monoclinic ZnSiO3(110) covered by hexagonal Mo2GaC(10-10) by ML-r2SCAN+rVV10 with HSE06 band edges (remark: this method failed a lab check) => n-type barrier height 1.6 eV